Sc₃WO₆(BiO₃) (space group P6₃, #173)
functional: ML-HSE06
predicted spin-orbit-corrected direct band-gap energy: 3.71 eV

CsCl-type KF
functional: ML-r2SCAN+rVV10
predicted spin-orbit-corrected direct band-gap energy: 7.33 eV

CaGa2TiO6 (space group R-3)
functional: ML-r2SCAN
predicted spin-orbit-corrected direct band-gap energy: 4.04 eV

SnI4 (space group P-43m)
functional: ML-r2SCAN+rVV10
predicted spin-orbit-corrected direct band-gap energy: 1.06 eV

Cs₄Mg₃ZnCd₂Se₈ (space group P1̄, #2)
functional: ML-r2SCAN+rVV10
predicted spin-orbit-corrected direct band-gap energy: 2.61 eV

SrBa₂HgF₈ (space group Pmmm, #47)
functional: ML-HSE06
predicted spin-orbit-corrected direct band-gap energy: 5.21 eV

CdLu2Se4 (space group Pnma)
functional: ML-HSE06
predicted spin-orbit-corrected direct band-gap energy: 2.32 eV

NaGdUO₅ (space group C2/c, #15)
functional: ML-r2SCAN
predicted spin-orbit-corrected direct band-gap energy: 1.88 eV

CaPtF₆ (space group R3̄, #148)
functional: ML-r2SCAN
predicted spin-orbit-corrected direct band-gap energy: 3.08 eV

HfPb₂O₆ (space group C2/m, #12)
functional: ML-r2SCAN
predicted spin-orbit-corrected direct band-gap energy: 1.32 eV

Ba₂SrMg₂Hg₄Sb₆ (space group R3m, #160)
functional: ML-HSE06
predicted spin-orbit-corrected direct band-gap energy: 0.15 eV

Ra(O₂S)(SO)₂ (space group Pmc2₁, #26)
functional: ML-HSE06
predicted spin-orbit-corrected direct band-gap energy: 4.21 eV

RbTlBeBr₄ (space group P2₁/m, #11)
functional: ML-r2SCAN+rVV10
predicted spin-orbit-corrected direct band-gap energy: 4.11 eV

NaGaHfCl6 (space group P312)
functional: ML-HSE06
predicted spin-orbit-corrected direct band-gap energy: 3.94 eV

LiAgPa₂Te₆ (space group R3, #146)
functional: ML-r2SCAN
predicted spin-orbit-corrected direct band-gap energy: 0.71 eV

ordered Hg₀.₅Zn₀.₅S (space group Pmn2₁, #31)
functional: ML-r2SCAN+rVV10
predicted spin-orbit-corrected direct band-gap energy: 0.81 eV